The numbers that follow are not calculations or measurements: all are machine-learned estimates of what the specified method would give. Some random noise has been added.

This section concerns the bromine–oxygen complex (Br$_{N}$–O$_{N}$) in h-boron nitride (#194), whose binding energy (> 0 is attractive) for neutral pair from neutral constituents in ML-predicted HSE06 is 2.5 eV.
The entry for interstitial C next to interstitial Ti in 3C-SiC (F-43m) records the ML-predicted HSE06 complex binding energy (neutral pair from neutral constituents, energy released on pairing) as about 2.05 eV.
For Sn on In's site next to Sr on Ga's site in CuAu-I ordered InGaAs2 (P-4m2, an ordered alloy), ML-predicted HSE06 gives the E_bind (neutral defects, isolated defects minus complex) as 1.1 eV.
System: Se on O's site next to interstitial W in ZrSiO4 (I41/amd); functional: ML-predicted HSE06; association energy for neutral pair from neutral constituents (positive if bound): about 0.6 eV.
In this work, the binding energy (neutral defects, positive = bound) for a Ti interstitial neighboring an O monovacancy in ferroelectric orthorhombic hafnia at the ML-predicted HSE06 level is 1.0 eV.
[ML-predicted HSE06] The pair stabilization energy (energy saved by combining two neutral defects into a neutral complex) for an adsorbed W atom and one Pd atom adsorbed on the sheet side by side in 1L-MoSe₂ is about 2.05 eV.
Within ML-predicted HSE06, the E_bind for neutral defects (energy released on pairing) for a defect pair of a vacant O site and a Ta substitutional on Si in zircon-type HfSiO4 comes to about 0.4 eV.
Question: For the complex formed by O-site N and a Co interstitial in rutile SnO2, what is the binding energy of the complex for neutral defects (> 0 is attractive) in ML-predicted HSE06? Answer: 2.9 eV.
The pair binding energy for neutral pair from neutral constituents (positive if bound) obtained with ML-predicted HSE06 for the Cl(O)–F(O) complex in rutile germanium(IV) oxide is about 0.0 eV.
Modelling a P–C defect pair (P_O–C_i) in tetragonal OSn with ML-predicted HSE06, one finds that the complex binding energy for neutral defects (> 0 is attractive) is 1.2 eV.
Entry for interstitial Sc next to interstitial Zr in HfSiO4 (I41/amd): ML-predicted HSE06 pair binding energy for neutral defects (> 0 is attractive) = -0.1 eV.
We consider Zn-site Ta adjacent to a Zn monovacancy in ZnSe (zinc selenide), for which the ML-predicted HSE06 pairing energy (neutral pair from neutral constituents, energy cost of separating the pair) is about 3.30 eV.
The value we adopt for the ML-predicted HSE06 binding energy of the complex (neutral pair from neutral constituents, energy released on pairing) of a vacancy of Zn next to Fe on Ga's site in InGaZnO4 (P2/m, an ordered alloy) is 1.4 eV.
Within ML-predicted HSE06, the binding energy (> 0 is attractive) for neutral pair from neutral constituents for W$_{Hf}$-Cu$_{Si}$ in hafnon (hafnium(IV) silicate) comes to 3.24 eV.
For a system consisting of a ruthenium interstitial defect next to a substitutional nickel impurity at the zirconium site in zircon-type ZrSiO4, the ML-predicted HSE06 binding energy for neutral defects (positive = bound) is 6.7 eV.
Modelling Zn on Si's site next to interstitial Ru in ZrSiO4 (I41/amd) with ML-predicted HSE06, one finds that the E$_b$ for neutral pair from neutral constituents (energy released on pairing) is 6.39 eV.
Note that the ML-predicted HSE06 binding energy E$_b$ (neutral pair from neutral constituents, isolated defects minus complex) for a Ti–Pt defect pair ($\mathrm{Ti_{Ga}}$–$\mathrm{Pt_{i}}$) in gallium antimonide-I is 1.2 eV.
According to ML-predicted HSE06, the binding energy (positive if they attract) (between neutral defects) for interstitial Mn paired with Cl replacing As in CuAu-type In0.5Ga0.5As (long-range-ordered alloy) equals about 0.4 eV.
